# Properties predicted by machine learning for materials that may not exist

Tl₁₂Si₅O₁₆ (No. 65)
functional: ML-r2SCAN
remark: without LO-TO splitting
highest zone-center phonon frequency: 1050 cm⁻¹

CaPdIrO₆ (No. 5)
functional: ML-r2SCAN
remark: without LO-TO splitting
highest zone-center phonon frequency: 692 cm⁻¹

orthorhombic DyAlO₃
functional: ML-PBE0
remark: without LO-TO splitting
highest zone-center phonon frequency: 742 cm⁻¹

Li₂NbSbO₇ (No. 65)
functional: ML-r2SCAN
remark: without LO-TO splitting
highest zone-center phonon frequency: 909 cm⁻¹

NaHo9Si6O26 (P2/c)
functional: ML-r2SCAN
remark: without LO-TO splitting
highest zone-center phonon frequency: 1074 cm⁻¹

BiBO₃ (No. 160)
functional: ML-r2SCAN
remark: without LO-TO splitting
highest zone-center phonon frequency: 1204 cm⁻¹

Sr₂SbCl (No. 166)
functional: ML-HSEsol
remark: without LO-TO splitting
highest zone-center phonon frequency: 176 cm⁻¹

Ba4GeSb (C2/c)
functional: ML-r2SCAN
remark: without LO-TO splitting
highest zone-center phonon frequency: 129 cm⁻¹